Values estimated by a neural network for real and hypothetical materials

We ran ML-DFT-r2SCAN on CeLiOTe (P4/nmm) and found that its energy offset ΔE to the next same-spin valence band is 0.005 eV.
We ran ML-r2SCAN+rVV10 on C12H20F8B2Ni3O2 (P-1) and found that its energy offset ΔE to the next same-spin valence band is 0.071 eV.
We ran ML-r2SCAN+U on UCsTlBr6 (P-31c) and found that its energy offset ΔE to the next same-spin valence band is 0.000 eV.
We ran ML-r2SCAN+U on W2Cu3Cr4CaCs2O20 (P-1) and found that its energy offset ΔE to the next same-spin valence band is 0.039 eV.
When C24H22MnN8O4S2 (P-1) is calculated with ML-r2SCAN+rVV10, the energy offset ΔE to the next same-spin valence band is 0.299 eV.
When RhMnBaO6 (P-62m) is calculated with ML-r2SCAN+U, the energy offset ΔE to the next same-spin valence band is 0.033 eV.
When U2TlO6 (Imma) is calculated with ML-r2SCAN+U, the energy offset ΔE to the next same-spin valence band is 0.349 eV.
When MnTl2Cl3F (Immm) is calculated with ML-r2SCAN+U+rVV10, the energy offset ΔE to the next same-spin valence band is 0.183 eV.
When Cu2CoScO5 (Cmce) is calculated with ML-r2SCAN+U, the energy offset ΔE to the next same-spin valence band is 0.007 eV.
When AgCu(NH3)4(SSiN)3 (C2/m) is calculated with ML-r2SCAN+rVV10, the energy offset ΔE to the next same-spin valence band is 0.123 eV.
We ran ML-DFT-r2SCAN on Bi4FeOS6 (P63mc) and found that its energy offset ΔE to the next same-spin valence band is 0.102 eV.
We ran ML-DFT-r2SCAN on W2Pb4ZnMnN8 (I-42m) and found that its energy offset ΔE to the next same-spin valence band is 0.321 eV.
When Li3MnPo4F15 (I41/amd) is calculated with ML-r2SCAN+U, the energy offset ΔE to the next same-spin valence band is 0.012 eV.
When CdNiMg30O32 (P4/mmm) is calculated with ML-r2SCAN+U, the energy offset ΔE to the next same-spin valence band is 0.048 eV.
We ran ML-r2SCAN+U on VSrRbF6 (Imma) and found that its energy offset ΔE to the next same-spin valence band is 0.019 eV.
When NbCrSiO6 (P42nm) is calculated with ML-r2SCAN+U, the energy offset ΔE to the next same-spin valence band is 0.022 eV.